Q: What does ML-r²SCAN give for the (001) surface of BaGaN in C2/c?
A: The surface energy σ is 0.60 J/m2.

Q: What does ML-r²SCAN give for the (100) surface of YPd6Au5 in Cmmm?
A: The surface energy σ is 1.30 J/m2.

Q: What does ML-r²SCAN give for the (010) surface of InPbRu2O7 in Cmce?
A: The surface energy σ is 0.82 J/m2.

Task: estimate the ML-r²SCAN+rVV10 result for the (100) surface of SO2 in C2/c.
Answer: surface energy σ 0.14 J/m2